crystal & method & remark & total dielectric constant (electronic + ionic) \\
\hline
amorphous germanium hafnium titanium bismuth oxide (Hf/(Ge+Hf+Ti+Bi) = 0.13, Ti/(Ge+Hf+Ti+Bi) = 0.08, Bi/(Ge+Hf+Ti+Bi) = 0.05) & ML-r²SCAN & a learned potential made the glass & 8.3 \\
amorphous Zn73Sc27 oxide & ML-r²SCAN & a learned potential made the glass & 14.9 \\